# Learned estimates of DFT results

Compound	Symmetry	System	Functional	Remark	Result
SrY2Mg	Immm	-	ML-r2SCAN meta-GGA	-	shear modulus 18 GPa
CaZrAs2O8	C2/m	-	ML-r2SCAN meta-GGA	-	shear modulus 41 GPa
Ca5Ag3	I4/mcm	(100) surface	ML-RPBE	-	surface energy 0.5 J/m²
CaGeO3/CaTiO3 on BiScO3(001)	-	-	an ML model of a dielectric-dependent hybrid with spin–orbit coupling	this method failed a lab check	electron barrier from the first layer into the second 0.5 eV